Machine-learning estimates, not calculations

According to estimated HSE06 hybrid DFT, the complex formed by a substitutional vanadium dopant and an interstitial K atom in Ge has an E_bind (positive if bound) for (vanadium_{Ge}–K_{i})^2+ from vanadium_{Ge}^1+ + K_{i}^1+ of -0.01 eV. According to surrogate HSE06, carbon in place of one zirconium atom beside an Al_Zr substitution in monoclinic ZrO2 (P21/c) has a fixed-charge binding energy (q = -5) of -0.07 eV. At the surrogate HSE06 level, the S_O-Be_i pair in β-Ga2O3 shows a defect-pair binding energy for S_O(+2) + Be_i(+2) → S_O–Be_i(+4) of -0.94 eV. At the ML-estimated HSE06 level, C on Ga's site next to Zr on Ga's site in hexagonal GaN (remark: shallow levels aren't counted) shows a +1/0 ionization level above the VBM of 2.98 eV. At the estimated HSE06 level, F on As's site next to Te on As's site in zinc-blende GaAs shows a binding energy (Fermi level at mid-gap) of 0.43 eV. At the surrogate HSE06 level, a nearest-neighbor pair of a Na_i interstitial and an extra, interstitial hydrogen atom in monoclinic HfO2 shows a binding energy associated with H_i(+1) + Na_i(+1) → H_i–Na_i(+2) of -0.09 eV. At the estimated HSE06 level, Si-site Co with an adjacent Si vacancy in the +2 charge state in Si (diamond-cubic) shows a long-range migration barrier of 1.35 eV. According to ML-HSE06, the Mg_Si-Pd_C pair in 4H-SiC (remark: shallow levels aren't counted) has a transition level for +1/0 relative to the VBM of 1.06 eV.